Task: estimate the ML-r2SCAN+rVV10 result for CeBrN2 (R-3) (temperature: 300).
Answer: lattice contribution to the thermal conductivity at 300 K (directional average, single isotope per element, r2SCAN + BTE) 3.4 W/m-K

Q: What does an ML model of a learned potential give for amorphous As14Se86?
A: The mass per unit volume is 4.13 g/cm³.

Task: estimate the ML-DFT (r2SCAN) result for a crystalline MoTaN2/a-SiO2 gate stack (remark: a learned potential made the glass; this method failed a lab check).
Answer: metal gate effective work function 4.71 eV

Q: What does ML-DFT (r2SCAN) give for Zn on Ga's site in Ga2O3 (C2/m) (remark: further charges may be stable)?
A: The (0/−) defect level above the top of the valence band is 1.29 eV.

Q: What does ML-DFT (r2SCAN) give for La4Y4Co3Pd4Rh (F-43m)?
A: The plasma frequency is 2.43 eV.

Task: estimate the ML-r2SCAN+rVV10 result for a-(ZnO)0.772(HfO2)0.169(Ga2O3)0.058 (remark: a learned potential made the glass).
Answer: density (d) 6.34 g/cm³

Q: What does ML-DFT (r2SCAN) give for TiTaSb2 (titanium tantalum antimonide) (P63/mmc, No. 194)?
A: The modulus of rigidity is 62 GPa.

Task: estimate the ML-r2SCAN+rVV10 with HSE06 band edges result for the trigonal InSiTe3 (0001)/trigonal AlPO4 (0001) heterointerface.
Answer: valence band offset ΔE_v (positive if lower in AlPO4) 2.94 eV

Q: What does ML-r2SCAN with HSE06 band edges give for the point defect V_In in Y2In3N5 (yttrium indium nitride) (R-3m, No. 166) (remark: further charges may be stable)?
A: The (0/−) defect level above the top of the valence band is 0.70 eV.

Task: estimate the ML-DFT (r2SCAN) result for amorphous SiO2/HfO2 with an oxide layer of 75% Po and 25% Sr (remark: a learned potential made the glass; this method failed a lab check; the HfO2 is largely crystalline).
Answer: V_t shift -0.943 V

Q: What does ML-r2SCAN+rVV10 give for MgLa2S4 (magnesium lanthanum sulfide) (Cmcm, No. 63)?
A: The hole effective mass m_p* is 1.37 m0.

Q: What does an ML model of a dielectric-dependent hybrid + SOC give for K0.5Ag0.5Nb0.75Sb0.25O3/Ba0.5Sr0.5TiO3 on K0.5Ag0.5TaO3(001) (remark: this method failed a lab check)?
A: The valence band offset ΔE_v (positive if lower in Ba0.5Sr0.5TiO3) is -0.20 eV.